Estimated by a model fitted to DFT

Crystal  Method  Remark  Work of separation [J/m²]
film of tetragonal InGaSb$_2$(001) [zincblende (100)] on tetragonal Sr$_3$Ti$_2$O$_7$(001)  surrogate r2SCAN+rVV10  -  0.77
film of bcc Mo(100) on fluorite-type NiSi$_2$(110)  surrogate r2SCAN+rVV10  -  4.29
film of fcc Rh(111) on β-BeO$_2$H$_2$(101)  surrogate r2SCAN+rVV10  this method failed a lab check: work of separation  0.63
film of tetragonal WSi$_2$(001) on trigonal BeF$_2$(10-11)  surrogate r2SCAN+rVV10  this method failed a lab check: work of separation  1.01
film of cubic TmAu(100) on tetragonal MoO$_2$(001)  surrogate r2SCAN+rVV10  -  3.63
Pt(111) on a NbSi$_2$(11−21) substrate  surrogate r2SCAN+rVV10  this method has passed no lab check, and failed one on pairs that react  4.74
film of orthorhombic CaMnO$_3$(010) on orthorhombic SrGd$_2$O$_4$(001)  surrogate r2SCAN+rVV10  -  1.63
film of cubic HfRu(110) on orthorhombic Rb$_2$P$_3$(001)  surrogate r2SCAN+rVV10  this method failed a lab check: work of separation  0.52